Surrogate-model predictions

Cmcm ScSi(010) on Pm-3m YZn(110) was studied in ML-predicted r2SCAN+rVV10, where its separation work equals 2.05 J m-2.
Within ML-predicted r2SCAN+rVV10, the R-3m LiCoO2(10-14)/R-3m Sr3P2O8(01-12) interface is found to have a separation work of 1.13 J m-2.